{"compound": "triclinic BaCa₂O₆", "space_group": "P1̄, #2", "method": "ML-r²SCANh", "remark": "without LO-TO splitting", "highest zone-center phonon [cm-1]": 986}
{"compound": "Ba5NbPO10", "space_group": "Cmc21", "method": "ML-r²SCANh", "remark": "without LO-TO splitting", "highest zone-center phonon [cm-1]": 990}
{"compound": "C14H18O2", "space_group": "P-1", "method": "ML-r²SCAN0", "remark": "without LO-TO splitting", "highest zone-center phonon [cm-1]": 3256}
{"compound": "MnAl4V3AgF21", "space_group": "P-31c", "method": "ML-r²SCAN+U", "remark": "without LO-TO splitting", "highest zone-center phonon [cm-1]": 697}
{"compound": "tetragonal V₃Ta₂As₃O₂₀", "space_group": "I4/mmm, #139", "method": "ML-r²SCAN+rVV10", "remark": "without LO-TO splitting", "highest zone-center phonon [cm-1]": 1059}
{"compound": "Ba3NiRu2O9", "space_group": "P63/mmc", "method": "ML-r²SCAN+U", "remark": "without LO-TO splitting", "highest zone-center phonon [cm-1]": 750}
{"compound": "tetragonal Mn₄Si₇", "space_group": "P4̄c2, #116", "method": "ML-DFT-r2SCAN", "remark": "without LO-TO splitting", "highest zone-center phonon [cm-1]": 540}
{"compound": "Ag2Cr2SnS6", "space_group": "C2/m", "method": "ML-r²SCAN+rVV10", "remark": "without LO-TO splitting", "highest zone-center phonon [cm-1]": 383}
{"compound": "orthorhombic Cr₃ScSb₂O₁₅", "space_group": "C222, #21", "method": "ML-r²SCAN+U", "remark": "without LO-TO splitting", "highest zone-center phonon [cm-1]": 1002}
{"compound": "monoclinic CaAsSb", "space_group": "C2, #5", "method": "ML-DFT-r2SCAN", "remark": "without LO-TO splitting", "highest zone-center phonon [cm-1]": 228}
{"compound": "monoclinic Th₃Ca₂O₈", "space_group": "C2/m, #12", "method": "ML-r²SCAN0", "remark": "without LO-TO splitting", "highest zone-center phonon [cm-1]": 608}
{"compound": "orthorhombic Ti₃Mg₂Se₈", "space_group": "Cmcm, #63", "method": "ML-DFT-r2SCAN", "remark": "without LO-TO splitting", "highest zone-center phonon [cm-1]": 316}
{"compound": "orthorhombic ZrCdRbS₃", "space_group": "Cmcm, #63", "method": "ML-DFT-r2SCAN", "remark": "without LO-TO splitting", "highest zone-center phonon [cm-1]": 325}
{"compound": "triclinic SrBaIBrF₂", "space_group": "P1̄, #2", "method": "ML-DFT-r2SCAN", "remark": "without LO-TO splitting", "highest zone-center phonon [cm-1]": 293}
{"compound": "monoclinic Au₂PtF₈", "space_group": "P2₁/c, #14", "method": "ML-DFT-r2SCAN", "remark": "without LO-TO splitting", "highest zone-center phonon [cm-1]": 618}
{"compound": "monoclinic Pd₈InAc₇S₈", "space_group": "P2₁/c, #14", "method": "ML-DFT-r2SCAN", "remark": "without LO-TO splitting", "highest zone-center phonon [cm-1]": 302}
{"compound": "cubic AlIr₃C", "space_group": "Pm3̄m, #221", "method": "ML-DFT-r2SCAN", "remark": "without LO-TO splitting", "highest zone-center phonon [cm-1]": 495}
{"compound": "orthorhombic HgAl₃Mg₇SbTe₇S₄", "space_group": "Pmm2, #25", "method": "ML-r²SCAN+rVV10", "remark": "without LO-TO splitting", "highest zone-center phonon [cm-1]": 418}
{"compound": "Sr4Cr3P5O23", "space_group": "Fdd2", "method": "ML-DFT (LDA)", "remark": "without LO-TO splitting", "highest zone-center phonon [cm-1]": 1129}
{"compound": "monoclinic CdCaSe₂", "space_group": "P2/m, #10", "method": "ML-DFT-r2SCAN", "remark": "without LO-TO splitting", "highest zone-center phonon [cm-1]": 233}
{"compound": "triclinic CaRh₂V₄O₁₄", "space_group": "P1, #1", "method": "ML-r²SCAN+U", "remark": "without LO-TO splitting", "highest zone-center phonon [cm-1]": 971}
{"compound": "monoclinic Al₂MnScMg₂O₈", "space_group": "P2₁/m, #11", "method": "ML-DFT-r2SCAN", "remark": "without LO-TO splitting", "highest zone-center phonon [cm-1]": 785}
{"compound": "Ba8Y2Hf3Zn3Ag2S21", "space_group": "P21/c", "method": "ML-r²SCAN+rVV10", "remark": "without LO-TO splitting", "highest zone-center phonon [cm-1]": 389}
{"compound": "orthorhombic Bi₃Sc₈Lu₃SeS", "space_group": "Cmmm, #65", "method": "ML-DFT-r2SCAN", "remark": "without LO-TO splitting", "highest zone-center phonon [cm-1]": 331}
{"compound": "tetragonal NbSb₃O₁₀", "space_group": "I4/mmm, #139", "method": "ML-r²SCAN+rVV10", "remark": "without LO-TO splitting", "highest zone-center phonon [cm-1]": 917}
{"compound": "trigonal HfAg₂TeO₆", "space_group": "P3̄1c, #163", "method": "ML-DFT-r2SCAN", "remark": "without LO-TO splitting", "highest zone-center phonon [cm-1]": 690}
{"compound": "rhombohedral barium zirconium selenide", "space_group": "R3m, #160", "method": "ML-r²SCAN+rVV10", "remark": "without LO-TO splitting", "highest zone-center phonon [cm-1]": 250}
{"compound": "monoclinic Ge₉O₃N₁₀", "space_group": "P2₁/m, #11", "method": "ML-DFT-r2SCAN", "remark": "without LO-TO splitting", "highest zone-center phonon [cm-1]": 994}
{"compound": "cubic SrGeTe₂O₈", "space_group": "Pa3̄, #205", "method": "ML-DFT-r2SCAN", "remark": "without LO-TO splitting", "highest zone-center phonon [cm-1]": 810}
{"compound": "TiNiO4", "space_group": "I41md", "method": "ML-r²SCAN+U", "remark": "without LO-TO splitting", "highest zone-center phonon [cm-1]": 796}
{"compound": "tetragonal lanthanum oxychloride", "space_group": "P4/nmm, #129", "method": "ML-DFT-r2SCAN", "remark": "without LO-TO splitting", "highest zone-center phonon [cm-1]": 458}
{"compound": "trigonal Pa₂BaO₆", "space_group": "P3̄m1, #164", "method": "ML-DFT-r2SCAN", "remark": "without LO-TO splitting", "highest zone-center phonon [cm-1]": 640}